Values estimated by a neural network for known or invented materials (not simulated directly)

FeCuAg2O4 in Pmc21 by ML-r²SCAN+U → B0 133 GPa
Ba2RbCsP6 in C2/m by ML-r²SCAN+rVV10 → B0 28 GPa
Sn3CdS4 in P21/c by ML-r2SCAN meta-GGA → B0 31 GPa
Zn4Ba3Si4 in Immm by ML-r2SCAN meta-GGA → B0 54 GPa
Ga5Ti9Ba4Ge6B12 in P-62m by ML-r2SCAN meta-GGA → B0 100 GPa
C4H4N8 in P21/c by ML-r2SCAN meta-GGA → B0 13 GPa
CaZn2InGa4F2 in Cmmm by ML-r2SCAN meta-GGA → B0 62 GPa
InO5Al2 in I4/mmm by ML-r2SCAN meta-GGA → B0 174 GPa